{"compound": "Zr2Ta2Te3", "space_group": "P21/m", "method": "ML-DFT (LDA)", "formation energy [eV/atom]": -0.6}
{"compound": "RuOsTe4", "space_group": "P212121", "method": "ML-r²SCAN+rVV10", "formation energy [eV/atom]": -0.3}
{"compound": "LiCo4AlO8", "space_group": "F-43m", "method": "ML-r²SCAN+U", "formation energy [eV/atom]": -1.8}
{"compound": "Ca3Pu2HfN6", "space_group": "Ima2", "method": "ML-DFT-r2SCAN", "formation energy [eV/atom]": -1.5}
{"compound": "LiTa(PO4)2", "space_group": "P-3", "method": "ML-DFT-r2SCAN", "formation energy [eV/atom]": -2.6}
{"compound": "CuAlOS", "space_group": "P21/c", "method": "ML-DFT-r2SCAN", "formation energy [eV/atom]": -1.6}
{"compound": "Ti3WN6", "space_group": "P2/m", "method": "ML-DFT-r2SCAN", "formation energy [eV/atom]": -1.2}
{"compound": "Ge4B2Sb3Ir2", "space_group": "I4/mmm", "method": "ML-DFT-r2SCAN", "formation energy [eV/atom]": 0.0}
{"compound": "Ni3PtAl4", "space_group": "P4/mmm", "method": "ML-DFT-r2SCAN", "formation energy [eV/atom]": -0.8}
{"compound": "Ba3Zr4Ti10Pb3O34", "space_group": "P63/mmc", "method": "ML-DFT-HSE06", "formation energy [eV/atom]": -3.1}
{"compound": "Be2Nb3Mo4Rh", "space_group": "Fm-3m", "method": "ML-DFT-r2SCAN", "formation energy [eV/atom]": -0.1}
{"compound": "Re5Bi2Te15Mo10O3", "space_group": "C2/m", "method": "ML-DFT-r2SCAN", "formation energy [eV/atom]": -0.4}
{"compound": "Y2Nb3C7N2", "space_group": "Pmm2", "method": "ML-DFT-PBEsol", "formation energy [eV/atom]": -0.6}
{"compound": "ScNbMoO7", "space_group": "Cm", "method": "ML-r²SCAN+D4", "formation energy [eV/atom]": -2.8}
{"compound": "Ni20GaSn2B6", "space_group": "Fm-3m", "method": "ML-DFT-r2SCAN", "formation energy [eV/atom]": -0.3}
{"compound": "CuMoS2", "space_group": "P-3", "method": "ML-r²SCAN+rVV10", "formation energy [eV/atom]": -0.6}